{"formula": "MgCdTe2", "sg": "Cm, No. 8", "xc": "ML-r2SCAN+rVV10 and r2SCAN", "(e31,f²/ε)_max [GPa]": 0.26}
{"formula": "Ca2La2YAlGa3", "sg": "I-4m2", "xc": "ML-r2SCAN", "σ_abs/V for a small spherical nanoparticle in water at λ = 400–700 nm [μm²/μm³]": 19.1}
{"formula": "Cu2CdSiTe2Se2", "sg": "Fmm2", "case": "at 300 K", "xc": "ML-r2SCAN+rVV10", "percentage contribution of tunneling to thermal conductivity": 2.6}
{"formula": "Sr3Zn2Al4", "sg": "P-6m2, No. 187", "xc": "ML-r2SCAN", "ħω_p,min [eV]": 2.58}
{"formula": "SrRhCuZn", "sg": "R3m", "xc": "ML-r2SCAN", "interband imaginary permittivity ε″ at 2 eV": 12.0}
{"formula": "AgPdF6", "sg": "P-1, No. 2", "xc": "ML-r2SCAN", "hole effective mass along the c axis [m₀]": 3.7}
{"formula": "Ba6PtP2N", "sg": "P21/c, No. 14", "xc": "ML-r2SCAN+rVV10", "density of states at the Fermi energy [per eV per atom]": 0.214}
{"formula": "NaY2NS2", "sg": "P-3m1, No. 164", "xc": "ML-HSE06", "predicted direct band gap [eV]": 2.93}
{"formula": "LaCa3Al8", "sg": "R3m, No. 160", "xc": "ML-r2SCAN", "elastic modulus c44 [GPa]": 47.0}
{"formula": "LiFeSeS", "sg": "P21/c, No. 14", "xc": "ML-r2SCAN+rVV10", "vibrational free energy F_vib at T = 200 K [meV/atom]": 20.2}
{"formula": "Zn4MgRh5", "sg": "P4/mmm, No. 123", "xc": "ML-r2SCAN", "elastic modulus c12 [GPa]": 140}
{"formula": "lead(001) on an yttrium phosphate (100) substrate", "xc": "ML-r2SCAN+rVV10", "remark": "this method failed a lab check", "work of adhesion (capped at twice the metal surface energy) [J m-2]": 0.418}
{"formula": "NdTaO4", "sg": "I41md, No. 109", "xc": "ML-r2SCAN", "max. longitudinal piezo voltage constant g [mV m/N]": 9}
{"formula": "CaNd2ZnO6", "sg": "R3", "xc": "ML-r2SCAN+U and HSE06", "ΣI_IR [km/mol]": 6907}
{"formula": "CaNiOS", "sg": "Cmc21, No. 36", "case": "at 300 kelvin", "xc": "ML-r2SCAN", "lattice heat conductivity [W/(m·K)]": 5.8}
{"formula": "LiCdBr3", "sg": "Pnma, No. 62", "xc": "ML-r2SCAN+rVV10 and r2SCAN", "integrated IR intensity (strongest peak) [km/mol]": 198}